# Values estimated by a neural network for real and hypothetical materials

| Compound | Space group | Case | Method | Remark | Result |
|---|---|---|---|---|---|
| P4/nmm SnO(001)/Fd-3m CoCr2O4(100) | - | - | ML-r2SCAN+rVV10 with HSE06 band edges | - | valence band step from the substrate to the film 1.81 eV |
| WCa3O6 | R-3 | substitutional Nb impurity at the W site | ML-r2SCAN with HSE06 band edges | further charges may be stable | (0/-) charge transition level above the VBM 1.31 eV |
| Li3PtGe3 | C2/m | - | ML-DFT (r2SCAN) | - | incompressibility 64 GPa |
| Sn5RhLa3 | P-62m | (20-21) face | ML-DFT (r2SCAN) | - | E_surf 0.75 J/m² |
| ZnC2O4N4H6 | I4mm | - | ML-r2SCAN+rVV10 | - | estimated band gap 4.89 eV |
| hexagonal Laves phase Os2La | - | (11-20) face | ML-DFT (r2SCAN) | - | E_vac − E_F 3.30 eV |
| MoAl2ScEr2Sm2 | P3m1 | - | ML-DFT (r2SCAN) | 4f levels left out | estimated band gap 0.00 eV |
| Pm-3n Mo3Ga(100) on Cmc21 Cs2Se3(010) | - | - | ML-r2SCAN+rVV10 with HSE06 band edges | this method failed a lab check | electron injection barrier 0.41 eV |